Approximate values: calculated results with some random noise added.

Q: What is the approximate r²SCAN lowest energy found relative to the nearest-neighbour configuration for defects 3.57 Å apart in charge state 0 for a complex of a Ba substitutional on Hf and an O vacancy (BaHf–VO) in monoclinic hafnium(IV) oxide? A: about 1.91 eV.
Checked the approximate HSE06 binding energy Eb for neutral defects (energy cost of separating the pair) for N on O's site next to interstitial H in β-Ga2O3 (C2/m) and got about 3.2 eV.
In the case of interstitial N (N(i)) diffusion in anatase titanium(IV) oxide (singly negative), the E_mig within the (0 0 1) plane from approximate r²SCAN is 2.11 eV.
This section concerns a complex of an Au substitutional and a Sn substitutional (AuSi–SnSi) in diamond cubic elemental silicon, whose binding energy Eb for n-type limit, EF = Ec (energy cost of separating the pair) in approximate HSE06 is about -0.2 eV.
Q: What is the approximate r²SCAN activation energy of diffusion for migration of the Nb(Ta)–V(Ta) pair in bcc elemental tantalum? A: 4.26 eV.
The table lists the approximate HSE06 + SOC hole barrier from Hg0.0625Mg0.9375S into Ge for the Hg0.0625Mg0.9375S/Ge heterojunction (substrate: Ge(110)) as about -3.0 eV.
Property: formation energy of a vacancy; system: migration of the Co(W)–V(W) pair in bcc wolfram; approximate r²SCAN value: 3.7 eV.
For a system consisting of a complex of a lattice vacancy and a H interstitial defect (V(Si)–H(i)) in diamond cubic elemental silicon (Fd-3m), the approximate HSE06 (0/-) acceptor level below the conduction band is about 0.26 eV.
Next is interstitial Br (Br(i)) diffusion in ordered ferroelectric hafnium zirconate (singly positive), where approximate HSE06 puts the [0 0 1] migration barrier at 1.2 eV.
[approximate r²SCAN+rVV10 with HSE06 band edges] The electron barrier from ZnPtF6 into TaON for P21/c TaON(100) on R-3 ZnPtF6(01-12) is 0.26 eV.
The (0/-) acceptor level above the valence band obtained with approximate r²SCAN for a complex of a F substitutional on S and a Mo vacancy (FS–VMo) in 2H-moly disulfide (P63/mmc) is 0.68 eV.
Turning to rhodium containing dissolved aluminum at 500 kelvin, the approximate r²SCAN Gibbs energy of GB segregation amounts to -0.10 eV.
The table lists the approximate r²SCAN segregation energy E_seg from the GaAs interior for an interstitial hydrogen atom at the interface of Al0.5Ga0.5As grown on (001)-oriented GaAs (1.56×10¹⁴ cm⁻²) as about -0.11 eV.
For the hole barrier from In2Se3-tet into CdPSe3 for a CdPSe3/In2Se3-tet van der Waals heterostructure (remark: this method failed a lab check: barrier for holes), the approximate r²SCAN+rVV10 with HSE06 band edges value is 0.66 eV.
